CaY$_2$Se$_4$ (space group I$\bar{4}$2d) / ML-r²SCAN+rVV10 (remark: without LO-TO splitting) / highest-frequency Γ mode without LO–TO splitting: 215 1/cm